Estimated by a model fitted to DFT

{"formula": "P4/nmm ZrSiS(001) on I4/mcm Co2B(211)", "xc": "estimated r²SCAN+rVV10", "work of interfacial separation [J/m²]": 1.6}
{"formula": "P63/mmc Tb(0001) on P-6m2 GaSe(0001)", "xc": "estimated r²SCAN+rVV10", "remark": "this method failed a lab check: work of separation", "work of interfacial separation [J/m²]": 1.7}
{"formula": "CoSi(110) (P2_13)/LaPt2(110) (Fd-3m) junction", "xc": "estimated r²SCAN+rVV10", "work of interfacial separation [J/m²]": 3.2}
{"formula": "CrO2(100) (P4_2/mnm)/Ru(0001) (P6_3/mmc) junction", "xc": "estimated r²SCAN+rVV10", "work of interfacial separation [J/m²]": 2}